Machine-learning estimates, not calculations

formula, method, remark, work of separation W_sep [J m-2]
cobalt aluminide (110) bonded to MoN-terminated molybdenum mononitride (112̄0) (δ-MoN structure), ML-estimated r2SCAN+rVV10, "this method has passed no lab check, and failed one on pairs that react", 3.3
hexagonal tungsten carbide (101̄0)/rhombohedral RbLuO₂(0001) interface, ML-estimated r2SCAN+rVV10, this method failed a lab check: work of separation, 0.7
cubic ZrIr₃(100)/monoclinic strontium metaniobate (011) interface, ML-estimated r2SCAN+rVV10, this method failed a lab check: work of separation, 1.1
bcc vanadium(111)/cubic Mo₃Ga(100) interface, ML-estimated r2SCAN+rVV10, -, 5.5
trigonal SrMg₂As₂(101̄1)/monoclinic hafnium oxide (101̄) interface, ML-estimated r2SCAN+rVV10, -, 1.3
hexagonal hafnium diboride (101̄1)/A15 trichromium silicide (110) interface, ML-estimated r2SCAN+rVV10, -, 5
Nb(110) on Mo5Si3(101) (W5Si3 structure), ML-estimated r2SCAN+rVV10, "this method has passed no lab check, and failed one on pairs that react", 4.5
monoclinic tantalum diarsenide (201̄)/hexagonal ruthenium(0001) interface, ML-estimated r2SCAN+rVV10, -, 3.5
monoclinic scandium niobate (110)/rhombohedral germanium telluride (112̄0) interface, ML-estimated r2SCAN+rVV10, -, 0.5
B2 YAg(111)/tetragonal TaMoN(001) interface, ML-estimated r2SCAN+rVV10, -, 1.7
Pm-3m NbRh3(111) on P-3m1 MgCl2(0001), ML-estimated r2SCAN+rVV10, this method failed a lab check: work of separation, 0.4
orthorhombic cobalt sulfarsenide (120)/ilmenite-type calcium stannate (011̄2) interface, ML-estimated r2SCAN+rVV10, -, 0.8
strontium(111) bonded to niobium disilicide (0001) (C40 structure), ML-estimated r2SCAN+rVV10, "this method has passed no lab check, and failed one on pairs that react", 1.9
ruthenium aluminide (110) bonded to N-terminated Ti₃AlN(001) (antiperovskite structure), ML-estimated r2SCAN+rVV10, "this method has passed no lab check, and failed one on pairs that react", 3.8
rhombohedral LiPb(011̄2)/monoclinic molybdenum dioxide (100) interface, ML-estimated r2SCAN+rVV10, -, 1.5
P4/mmm TiAl(001) on Cmc21 WP2(111), ML-estimated r2SCAN+rVV10, -, 4.7